Surrogate-model predictions

compound, space group, case, theory, remark, result
rutile GeO2, P42/mnm, complex of Ga at a Ge site and a P atom occupying an O site, ML-predicted HSE06, shallow levels aren't counted, transition level above valence band (-1/-2) 2.74 eV
zinc-blende GaP, F-43m, Cu on Ga's site next to Ta on Ga's site, ML-predicted HSE06, -, binding energy (positive if they attract) (Fermi level at the valence band's top) 0.57 eV
Ge-I, -, Cd on Ge's site next to interstitial Ni, estimated HSE06, shallow levels aren't counted, -1/-2 level relative to the VBM 0.51 eV
monoclinic HfO2, P21/c, Be_Hf-Ta_Hf pair, ML-predicted HSE06, -, stabilization energy of the pair in Be_Hf(0) + Ta_Hf(+1) → Be_Hf–Ta_Hf(+1) 0.32 eV
θ-Al2O3, -, complex of interstitial beryllium and interstitial hydrogen, ML-HSE06, -, neutral-state association energy 2.37 eV
diamond cubic Si, Fd-3m, interstitial sodium beside interstitial cobalt, ML-HSE06, -, binding energy (positive if they attract) (Co_i(0) + Na_i(+1) → Co_i–Na_i(+1)) 0.11 eV
HfZrO4, Pc, "yttrium atom occupying a zirconium site next to an extra, interstitial nitrogen atom, an ordered alloy", ML-predicted HSE06, -, energy gain upon Y_Zr(0) + N_i(+3) → Y_Zr–N_i(+3) 0.86 eV
GaN, -, "P_N with a neighbouring V_N carrying total charge -1, wurtzite", ML-HSE06, -, migration enthalpy 4.42 eV
wurtzite BeO, -, Mg occupying one Be site immediately neighbouring substitutional Mo on the Be site, ML-HSE06, -, binding energy (positive if they attract) (Mg_Be(0) + Mo_Be(-2) → Mg_Be–Mo_Be(-2)) 0.65 eV
AlN, P63mc, "Li migration by the vacancy mechanism, wurtzite, on Al's site, paired with a vacancy of Al, charge -5", ML-predicted r2SCAN, -, migration barrier 2.08 eV
cubic diamond (C), -, Sb replacing a C atom beside a Mg atom occupying a C site, ML-predicted HSE06, -, E_B (neutral) 6.46 eV
"hafnon, HfSiO4", -, nearest-neighbour pair of Ge at a site normally held by Si and K substituting for Si, ML-HSE06, -, reaction energy gain for Ge_Si(0) + K_Si(-2) → Ge_Si–K_Si(-2) 0.11 eV
4H-SiC, -, Sb on C's site next to Ti on Si's site, ML-predicted HSE06, shallow levels aren't counted, +1/0 transition level relative to the CBM (downward) 0.75 eV
β-Si3N4, -, single Zr atom replacing Si paired with Ti occupying one Si site at nearest-neighbour distance, ML-HSE06, -, binding energy of the pair in charge state -2 -0.01 eV
hexagonal La2O3, P-3m1, complex of a Ge atom occupying a La site and a Cr atom at an interstitial site, ML-predicted HSE06, shallow levels aren't counted, energy of the -3/-4 transition above the valence band top 5.29 eV
wurtzite ZnO, P63mc, complex of B substituting for Zn and a Be atom at an interstitial site, ML-predicted HSE06, -, defect-pair binding energy for B_Zn(+1) + Be_i(+2) → B_Zn–Be_i(+3) -0.37 eV